Machine-learning estimates, not calculations

Crystal & Method & Work of separation W$_{sep}$ [J/m2] \\
\hline
Ag (110)/Sc$_{2}$C (10$\bar{1}$0) junction & ML-predicted r2SCAN+rVV10 & 2.35 \\